Rough figures, taken from calculations and perturbed at random

At the approximate HSE06 level, a nearest-neighbor pair of interstitial F and a C_O substitution in monoclinic HfO2 (remark: the host may rearrange around C_O–F_i(-1); C_O–F_i can rearrange into a lower defect) shows a thermodynamic 0/-1 level above the valence band of 3.53 eV. According to approximate HSE06, one H atom in an interstitial position adjacent to Nb on the Zr sublattice in monoclinic ZrO2 has a thermodynamic +2/+1 level above the valence band of 3.49 eV. According to approximate HSE06, a single N vacancy in the first coordination shell of a vacant Si site in beta-Si3N4 (P63/m) has a location of ε(-1/-3) above the valence band edge of 2.63 eV. According to approximate HSE06, Sc substituting for Si next to an O atom at an interstitial site in 4H-SiC (P63mc) has a +1/0 thermodynamic level (from VBM) of 0.24 eV. At the approximate HSE06 level, Y substituting for Hf beside La in place of one Hf atom in Hf0.5Zr0.5O2 in hafnia's polar orthorhombic form, with Hf and Zr in alternate (001) planes shows a transition level above valence band (0/-2) of 1.1 eV. At the approximate HSE06 level, the first-neighbour pair formed by Ga on the Al sublattice and Zn occupying one Al site in alpha-Al2O3 shows a transition level above valence band (+1/0) of 0.92 eV.